C₃H₇CdCl₂NO₂ (Pna2₁, #33); ML-DFT-HSE06; predicted energy band gap: 5.81 eV
Ac₃Te₄ (Pbam, #55); ML-DFT-HSE06; predicted energy band gap: 0.00 eV
AsCaInMgSi (P3m1, #156); ML-DFT-HSE06; predicted energy band gap: 0.81 eV
AgClH₆Hf₅N₄O₆ (P1̄, #2); ML-DFT-HSE06; predicted energy band gap: 3.66 eV